Estimated by a model fitted to DFT

1. SrO(100)/CaMoO$_{4}$(101) interface: surrogate r2SCAN+rVV10 work of interfacial separation 0.7 J/m²
2. Ir(100)/BaSrTi$_{2}$O$_{6}$(100) [perovskite (110)] interface: surrogate r2SCAN+rVV10 (remark: this method failed a lab check: work of separation) work of interfacial separation 1.7 J/m²
3. MoP(10$\bar{1}$1)/SrN$_{6}$(001) interface: surrogate r2SCAN+rVV10 (remark: this method failed a lab check: work of separation) work of interfacial separation 1.1 J/m²
4. P4/nmm ZrSiS(001) on Fm-3m TaN(100): surrogate r2SCAN+rVV10 work of interfacial separation 1.3 J/m²
5. CoAl(110)/Ti$_{8}$Se$_{3}$(001) interface: surrogate r2SCAN+rVV10 work of interfacial separation 3.1 J/m²
6. Ti$_{2}$AlN(10$\bar{1}$0)/Hf$_{2}$S(10$\bar{1}$0) interface: surrogate r2SCAN+rVV10 work of interfacial separation 1.5 J/m²
7. Pd(111)/Nb$_{3}$Pt(110) interface: surrogate r2SCAN+rVV10 work of interfacial separation 5.1 J/m²
8. Nb$_{3}$Si$_{2}$(100)/HfSiS(001) interface: surrogate r2SCAN+rVV10 work of interfacial separation 2 J/m²
9. MoGe$_{2}$(001)/AlGaN$_{2}$(100) [wurtzite (11-20)] interface: surrogate r2SCAN+rVV10 (remark: this method failed a lab check: work of separation) work of interfacial separation 1.8 J/m²
10. Ca$_{2}$Nb$_{2}$O$_{7}$(110)/PbTi$_{3}$O$_{7}$(100) interface: surrogate r2SCAN+rVV10 work of interfacial separation 1.1 J/m²
11. LaPb$_{3}$(100)/KI(110) interface: surrogate r2SCAN+rVV10 (remark: this method failed a lab check: work of separation) work of interfacial separation 0.4 J/m²
12. ScAuSn(110)/hexagonal BN(0001) interface: surrogate r2SCAN+rVV10 work of interfacial separation 0.4 J/m²
13. Sr$_{4}$P$_{2}$O(001)/tetragonal HfO$_{2}$(001) interface: surrogate r2SCAN+rVV10 work of interfacial separation 0.9 J/m²
14. P213 CoSi(100) on P4/mmm CoPt(001): surrogate r2SCAN+rVV10 work of interfacial separation 3.8 J/m²
15. Ag$_{2}$O(110)/MgSe$_{2}$(110) interface: surrogate r2SCAN+rVV10 work of interfacial separation 1.7 J/m²
16. ZrN(100)/La$_{2}$O$_{2}$Te(101) interface: surrogate r2SCAN+rVV10 (remark: this method failed a lab check: work of separation) work of interfacial separation 0.8 J/m²
17. Pm-3n Mo3Si(110) on Pm-3n V3Sn(100): surrogate r2SCAN+rVV10 work of interfacial separation 5 J/m²
18. P4/nmm BaHfN2(001) on Pnma Sb2Se3(101): surrogate r2SCAN+rVV10 work of interfacial separation 0.5 J/m²
19. RbLuSe$_{2}$(10$\bar{1}$4)/Li$_{3}$Sb(111) interface: surrogate r2SCAN+rVV10 work of interfacial separation 0.6 J/m²
20. Nb$_{3}$Sn(111)/NbPd$_{3}$(101) interface: surrogate r2SCAN+rVV10 work of interfacial separation 4.4 J/m²
21. Ni$_{3}$S$_{2}$(10$\bar{1}$1)/tetragonal HfO$_{2}$(100) interface: surrogate r2SCAN+rVV10 (remark: this method failed a lab check: work of separation) work of interfacial separation 0.8 J/m²
22. DyH$_{2}$(111)/FePt(001) interface: surrogate r2SCAN+rVV10 work of interfacial separation 2.8 J/m²
23. Immm Nb3B4(001) on P63/mmc Ti2GaN(10-10): surrogate r2SCAN+rVV10 work of interfacial separation 3.3 J/m²
24. Ca(110)/RuO$_{2}$(100) interface: surrogate r2SCAN+rVV10 work of interfacial separation 4.6 J/m²